formula & symmetry & method & static dielectric constant \\
\hline
GeSiS & P2 & ML-r2SCAN and r2SCAN+rVV10 & 10 \\
K$_{5}$Au(CN)$_{4}$ & R3m & ML-r2SCAN & 6.0 \\
MgCd$_{2}$Te$_{3}$ & P4$_{2}$/mnm & ML-r2SCAN and r2SCAN+rVV10 & 9 \\
Ba3CoPdCl2O4 & R3 & ML-r2SCAN+U and HSE06 & 13 \\
CuCoAs$_{2}$O$_{7}$ & P-1 & ML-r2SCAN and HSE06 & 9 \\
Ca$_{3}$ZnO$_{4}$ & P-43m & ML-r2SCAN & 8 \\
ZnIn$_{3}$As$_{3}$S & Pmn2$_{1}$ & ML-HSEsol & 13 \\
GaAsSe$_{3}$S & P1 & ML-r2SCAN and r2SCAN+rVV10 & 10 \\
Ba$_{3}$SbP & Pnma & ML-r2SCAN and r2SCAN+rVV10 & 18 \\
CdPtTeO$_{6}$ & P-31c & ML-r2SCAN & 10 \\
Ba$_{4}$Hf$_{3}$TiO$_{12}$ & Amm2 & ML-r2SCAN & 41 \\
Ag3VSe4 & Cmce & ML-r2SCAN and r2SCAN+rVV10 & 8 \\
CuHg$_{2}$GaTe$_{4}$ & I-42m & ML-r2SCAN and r2SCAN+rVV10 & 19 \\
KAgSn2Cl6 & R3 & ML-r2SCAN+rVV10 & 11 \\
La$_{2}$FeTe$_{4}$ & C2 & ML-r2SCANh & 22 \\
Cu$_{2}$SmGaO$_{4}$ & P-3m1 & ML-r2SCAN & 12 \\
Rb$_{2}$V$_{9}$Br$_{9}$O$_{11}$ & P4bm & ML-r2SCAN+U and HSE06 & 10 \\
Ca2LaTaO6 & P21/c & ML-r2SCANh & 35 \\
ScSnGaO6 & P42nm & ML-PBEsol+U & 17 \\
Sr$_{2}$GdOsO$_{6}$ & C2/m & ML-r2SCAN & 22 \\
MgTiMnNb$_{2}$O$_{9}$ & R3c & ML-r2SCAN+U, with HSE06's ε∞ & 36 \\
Ca$_{4}$MgS$_{5}$ & Immm & ML-r2SCAN & 14 \\
Mg$_{3}$WO$_{6}$ & R-3 & ML-r2SCANh & 19 \\
Ti$_{3}$V$_{2}$CrO$_{10}$ & P-1 & ML-PBEsol+U & 29 \\
RbHfAgO$_{3}$ & P6$_{3}$22 & ML-r2SCAN and HSE06 & 12 \\
Ba$_{3}$ScBi$_{3}$ & C2/m & ML-r2SCAN & 18 \\
Zn$_{4}$TeSe$_{2}$S & P-4m2 & ML-r2SCAN and r2SCAN+rVV10 & 10 \\
RbSiOF3 & P1 & ML-r2SCAN & 4.9 \\
C15H7N5Se & P21 & ML-r2SCANh & 4.2 \\
CsNaCl2 & P321, trigonal & ML-r2SCAN and r2SCAN+rVV10 & 5.7 \\
Cs$_{3}$YIn$_{2}$Ir$_{6}$O$_{18}$ & P-1 & ML-r2SCAN0 & 10 \\
Ba$_{3}$Fe$_{2}$TeO$_{9}$ & P6$_{3}$mc & ML-r2SCAN+U and HSE06 & 22 \\